Crystal & Space group & Method & r²SCAN energy gap without spin-orbit interaction [eV] \\
\hline
K$_6$HBr$_5$ & C2/m & ML-DFT (r2SCAN) & 4.46 \\